GaN/MgZnO (Mg fraction 0.125) heterojunction, (0001) orientation, at the in-plane lattice constant of In<sub>0.125</sub>Al<sub>0.875</sub>N by ML-HSE06 + SOC (remark: this method failed a lab check) → ΔE<sub>v</sub> (GaN relative to Mg<sub>0.125</sub>Zn<sub>0.875</sub>O) -0.02 eV
AlPSb (Sb fraction 0.75)/Al<sub>0.5625</sub>Ga<sub>0.4375</sub>As<sub>0.25</sub>Sb<sub>0.75</sub> heterojunction, (001) orientation, at the in-plane lattice constant of InP by ML-HSE06 + SOC (remark: this method failed a lab check) → ΔE<sub>v</sub> (AlP<sub>0.25</sub>Sb<sub>0.75</sub> relative to Al<sub>0.5625</sub>Ga<sub>0.4375</sub>As<sub>0.25</sub>Sb<sub>0.75</sub>) -0.27 eV
ZnO/In<sub>0.0625</sub>Al<sub>0.375</sub>Ga<sub>0.5625</sub>N heterojunction, (0001) orientation, at the in-plane lattice constant of Al<sub>0.5</sub>Ga<sub>0.5</sub>N by ML-HSE06 + SOC (remark: this method failed a lab check) → ΔE<sub>v</sub> (ZnO relative to In<sub>0.0625</sub>Al<sub>0.375</sub>Ga<sub>0.5625</sub>N) 0.29 eV
In0.75Ga0.25As/Cd0.5Mg0.5Se on InAs(001) by ML-HSE06 + SOC (remark: this method failed a lab check) → ΔE<sub>v</sub> (In<sub>0.75</sub>Ga<sub>0.25</sub>As relative to Cd<sub>0.5</sub>Mg<sub>0.5</sub>Se) 1.22 eV